ML-r2SCAN+U predicts that Ra₅Zn₅As₄P₆O₃₅ (No. 11) (300 K) has a volumetric heat capacity at constant volume of 2.09 MJ/(m³ K).
ML-DFT (r2SCAN) gives La₂SCl₄ (No. 166) (300 K) a volumetric heat capacity at constant volume of 1.44 MJ/(m³ K).
ML-DFT (r2SCAN) predicts that La2ZnNiS5 (Pnma) (at 300 K) has a volumetric heat capacity at constant volume of 1.84 MJ/(m³ K).
ML-DFT (r2SCAN) predicts that ordered K₀.₅Na₀.₅La₂NbO₆ (No. 218) (300 K) has a volumetric heat capacity at constant volume of 2.29 MJ/(m³ K).
ML-DFT (r2SCAN) gives AgBi₂InS₅ (No. 36) (300 K) a volumetric heat capacity at constant volume of 1.59 MJ/(m³ K).
ML-DFT (r2SCAN) predicts that Li₄CeY₃S₈ (No. 166) (300 K) has a volumetric heat capacity at constant volume of 1.83 MJ/(m³ K).
ML-DFT (r2SCAN) gives La₄Mg₃Ta₂N₁₀ (No. 2) (300 K) a volumetric heat capacity at constant volume of 2.29 MJ/(m³ K).
ML-DFT (r2SCAN) predicts that Ca₄DyO(AlO₃)₃ (No. 8) (300 K) has a volumetric heat capacity at constant volume of 2.51 MJ/(m³ K).
ML-DFT (r2SCAN) gives K₂TeO₄ (No. 139) (300 K) a volumetric heat capacity at constant volume of 2.18 MJ/(m³ K).
ML-DFT (r2SCAN) predicts that C₁₁H₁₂N₂OS (No. 2) (300 K) has a volumetric heat capacity at constant volume of 1.69 MJ/(m³ K).
ML-r2SCAN+rVV10 gives Ba₃Tl₂In₄Se₆S₆ (No. 13) (300 K) a volumetric heat capacity at constant volume of 1.40 MJ/(m³ K).
ML-DFT (r2SCAN) predicts that Ce3PbAlS7 (P63) (at 300 K) has a volumetric heat capacity at constant volume of 1.54 MJ/(m³ K).